Estimated by a model fitted to DFT

We ran surrogate HSE06 hybrid DFT on a chlorine substitutional on oxygen next to a chlorine substitutional on oxygen (Cl$_\text{O}$–Cl$_\text{O}$) in bixbyite In$_2$O$_3$ (Ia-3) and found that its association energy for E$_F$ at midgap (isolated defects minus complex) is -0.29 eV.
When a rhenium substitutional on molybdenum next to a rhenium substitutional on molybdenum (Re$_\text{Mo}$–Re$_\text{Mo}$) in molybdenite (MoS$_2$) (P6$_3$/mmc) is calculated with ML-predicted HSE06 hybrid DFT, the association energy for (Re$_\text{Mo}$–Re$_\text{Mo}$)[2+] formed from Re$_\text{Mo}$[+] + Re$_\text{Mo}$[+] (isolated defects minus complex) is -0.55 eV.
When interstitial lithium next to a molybdenum substitutional on gallium (Li$_\text{i}$–Mo$_\text{Ga}$) in β-Ga$_2$O$_3$ is calculated with ML-predicted HSE06 hybrid DFT, the association energy for (Mo$_\text{Ga}$–Li$_\text{i}$)[3+] formed from Mo$_\text{Ga}$[2+] + Li$_\text{i}$[+] (isolated defects minus complex) is -0.71 eV.
We ran estimated HSE06 hybrid DFT on Te migration by the interstitial mechanism in Al2O3 (R-3c) (corundum, charge -2) and found that its migration barrier is 1.81 eV.
When interstitial N next to interstitial Na in cubic Y2O3 (Ia-3) is calculated with surrogate HSE06 hybrid DFT (remark: shallow levels aren't counted), the E(+/0) - E$_{VBM}$ is 2.24 eV.
When an iron substitutional on hafnium next to a beryllium substitutional on hafnium (Fe$_\text{Hf}$–Be$_\text{Hf}$) in monoclinic hafnium zirconium oxide HfZrO$_4$ (Pc) (an ordered alloy) is calculated with estimated HSE06 hybrid DFT, the association energy for neutral defects (isolated defects minus complex) is 0.82 eV.
We ran surrogate HSE06 hybrid DFT on interstitial sodium next to a niobium substitutional on zinc (Na$_\text{i}$–Nb$_\text{Zn}$) in zinc telluride ZnTe and found that its association energy for neutral defects (isolated defects minus complex) is 0.99 eV.
When Br$_\text{i}$ migration in fluorite-type CaF$_2$ (triply positive) is calculated with ML-HSE06 hybrid DFT, the migration barrier is 2.05 eV.